Surrogate-model predictions

Calculations on the cubic AuZn(110)/trigonal CaCd2As2(10-11) interface with ML-r2SCAN+rVV10 (remark: this method failed a lab check: work of separation) yield an interfacial work of separation of 1.1 J/m².